Surrogate-model predictions for materials that may not exist:

ML-r2SCAN predicts that amorphous YSiOxNy (Y:Si = 89:11, O:N = 61:39) (remark: a learned potential made the glass) has a static dielectric constant ε0 of 20.
ML-r2SCAN gives amorphous Nb34Te66 (remark: a learned potential made the glass) a static dielectric constant ε0 of 21.
ML-r2SCAN gives amorphous Na0.33Si0.26Sr0.21Al0.2O1.195 (remark: a learned potential made the glass) a static dielectric constant ε0 of 8.
ML-r2SCAN predicts that amorphous Sb0.36Te0.06Se0.58 (remark: a learned potential made the glass) has a static dielectric constant ε0 of 30.
ML-r2SCAN predicts that amorphous Bi0.66Sr0.27Ti0.07O1.4 (remark: a learned potential made the glass) has a static dielectric constant ε0 of 19.
ML-r2SCAN predicts that amorphous AlLaOxNy (Al:La = 86:14, O:N = 57:43) (remark: a learned potential made the glass) has a static dielectric constant ε0 of 12.
ML-r2SCAN predicts that amorphous Ca0.74H0.26 (1.802 g/cc) (remark: a learned potential made the glass) has a static dielectric constant ε0 of 12.
ML-r2SCAN predicts that amorphous Si67Zr33 oxide (remark: a learned potential made the glass) has a static dielectric constant ε0 of 7.2.
ML-r2SCAN gives amorphous Ga0.38In0.35B0.27O1.5 (remark: a learned potential made the glass) a static dielectric constant ε0 of 11.
ML-r2SCAN gives amorphous Ga0.68Zn0.16Sn0.1In0.06O1.47 (remark: a learned potential made the glass) a static dielectric constant ε0 of 12.
ML-r2SCAN predicts that amorphous Si0.47Mg0.44Ta0.09O1.605 (remark: a learned potential made the glass) has a static dielectric constant ε0 of 8.
ML-r2SCAN gives amorphous La0.77Hf0.15Si0.08O1.615 (remark: a learned potential made the glass) a static dielectric constant ε0 of 24.
ML-r2SCAN predicts that amorphous BSiSrOxNy (B:Si:Sr = 76:17:7, O:N = 41:59) (remark: a learned potential made the glass) has a static dielectric constant ε0 of 5.9.
ML-r2SCAN gives amorphous Hf0.82Mg0.12Ta0.06O1.91 (remark: a learned potential made the glass) a static dielectric constant ε0 of 19.
ML-r2SCAN predicts that amorphous La0.41Ta0.35Ca0.19B0.05O1.755 (remark: a learned potential made the glass) has a static dielectric constant ε0 of 19.
ML-r2SCAN predicts that amorphous Ga0.6Sn0.24P0.16O1.78 (remark: a learned potential made the glass) has a static dielectric constant ε0 of 11.